Output of a DFT surrogate for real and hypothetical materials.

[ML-r²SCAN+rVV10] a-W₁₃.₃P₇.₂Sn₇.₂O₇₂.₃ (remark: a learned potential made the glass): mass density (ρ) = 5.0 g/cm^3